Calculated results with some random noise added

With approximate r2SCAN, we obtain for Zn(i)^0 in ZrO2 (tetragonal) (remark: The r2SCAN search in the smaller supercell gave a path whose top lies 0.3 eV above this path's highest saddle in that same cell; With this defect the whole of the smaller supercell can distort from the tetragonal structure, and fall in r2SCAN by 1.5 eV; The lowest form's or the saddle's largest moves, in the smaller cell and then in HSE06, add up to over 0.8 Å, so HSE06's value is less sure) an energy barrier for diffusion (excluding formation) (within the (0 0 1) plane) of 2.04 eV.

With approximate r2SCAN, we obtain for Li migration by the interstitial mechanism in La2O3 (space group P-3m1) (hexagonal, charge +1) (remark: The lowest form's or the saddle's largest moves, in the smaller cell and then in HSE06, add up to over 0.8 Å, so HSE06's value is less sure) an activation energy for migration (within the (0 0 1) plane) of 0.17 eV.

With approximate HSE06, we obtain for migration of interstitial Na in LiTaO3 (space group R3c) (rhombohedral, charge +1) a migration energy (in all three dimensions) of 2.2 eV.

Calculations on interstitial Ag atoms in the 0 charge state in BeO (space group P63mc) (wurtzite, unpaired electrons: 1) with approximate HSE06 yield a migration enthalpy (within the (0 0 1) plane) of 1.66 eV.

Calculations on interstitial Mn, q = +3 in ZrSiO4 (space group I41/amd) (zircon-type, unpaired electrons: 4) with approximate r2SCAN yield a migration energy (along [0 0 1]) of 0.36 eV.

With approximate r2SCAN, we obtain for interstitial B in Co (hcp) a migration energy (within the (0 0 1) plane) of 1.06 eV.

Calculations on interstitially diffusing W, q = +2 in Al2O3 (corundum, unpaired electrons: 2) with approximate HSE06 (remark: 1 of the search's elastic bands or relaxations gave no result, which could hide a lower path) yield a migration barrier (along [0 0 1]) of 3.57 eV.

Calculations on vacancy-mediated Au_Ti (V_Ti partner) in TiN (rock-salt) with approximate r2SCAN yield a kinetic barrier to long-range diffusion (in all three dimensions) of 4.11 eV.

Calculations on the La interstitial in charge state +3 in wurtzite AlN with approximate r2SCAN (remark: In r2SCAN a form with the displaced host atom further from the guest, or the host further rearranged, lies up to 1.0 eV below the lowest compact form) yield a migration energy (within the (0 0 1) plane) of 1.46 eV.